Estimates, from a fitted model

# ML-estimated hardness [GPa]; ML-estimated enthalpy of formation [eV/atom]; ML-estimated thermal conductivity [W/(m K)]; ML-estimated highest phonon frequency [cm⁻¹]
Zr0.8V0.2 (P63/mmc, no. 194) = 2.70 -0.04 9.3 229
Tb2S3Se2Pb2 = 1.45 -1.47 1.05 249
Ga2AgAuS4 (I-4, no. 82) = 2.60 -0.59 0.98 370
Li13Si5 = 2.91 -0.25 17.8 476
TlCu (P4/mmm, no. 123) = 1.08 0.09 39.1 159
CeRh3Cl = 3.34 -1.00 5.2 286
SrErAgS3 = 2.27 -1.84 1.23 278
Co2MnSi0.85Ge0.15 = 8.4 -0.43 29.1 338
Ca8V21As9 = 5.7 -0.60 5.2 328
FeCoGeIr = 5.5 -0.19 27.6 243
Zn12Se = 2.54 -0.16 35.8 223
HgZn2Se3 = 1.11 -0.63 1.27 232
GeC = 24.4 0.12 536 772
Pt0.98Rh0.02Sn0.85Sb0.12Bi0.035 = 6.0 -0.54 15.9 208
K0.03Ba0.018Ca0.002Bi1.02Pd0.96Se0.94S0.02 = 2.91 -0.42 6.4 205
Sc3B5Ru2O16 = 11.8 -2.70 10.7 1290